Al5Sn2 [Ibam] by ML-r2SCAN → small-sphere absorption in water over the 700–1350 nm range 1.31 μm²/μm³
Hf4GaAgN2 [P-6m2] by ML-r2SCAN → small-sphere absorption in water over the 700–1350 nm range 4.79 μm²/μm³
La3Pd3Sc8 [Immm] by ML-r2SCAN → small-sphere absorption in water over the 700–1350 nm range 5.11 μm²/μm³
CaInAl4 [F-43m] by ML-r2SCAN → small-sphere absorption in water over the 700–1350 nm range 2.16 μm²/μm³
ZrTi3Tm2P2 [P3m1] by ML-r2SCAN → small-sphere absorption in water over the 700–1350 nm range 5.36 μm²/μm³
Zr2Ta4In6Si [P-3m1] by ML-r2SCAN → small-sphere absorption in water over the 700–1350 nm range 4.48 μm²/μm³
LuVSi [Cmcm] by ML-r2SCAN → small-sphere absorption in water over the 700–1350 nm range 4.88 μm²/μm³
MnMgC2 [P63/mmc] by ML-r2SCAN → small-sphere absorption in water over the 700–1350 nm range 8.8 μm²/μm³
SnPdRu2W2O16 [P4/mmm] by ML-r2SCAN → small-sphere absorption in water over the 700–1350 nm range 9.0 μm²/μm³
La4Y8Ti2Zn6Ga3Ge [P1] by ML-r2SCAN → small-sphere absorption in water over the 700–1350 nm range 4.85 μm²/μm³
Y3Mg6Sn2B4 [Cc] by ML-r2SCAN+rVV10 → small-sphere absorption in water over the 700–1350 nm range 4.98 μm²/μm³
W3Rh3Pt2 [Pmmm] by ML-r2SCAN → small-sphere absorption in water over the 700–1350 nm range 2.75 μm²/μm³